Approximate values from a learned model for possibly hypothetical materials (not first-principles results):

Formula, Space group, Method, 550 nm reflectance [%]
AlKN, P4_2/mmc, ML-r²SCAN, 11.4
Al5Rh2Zr, I4/mmm, ML-r²SCAN, 52.0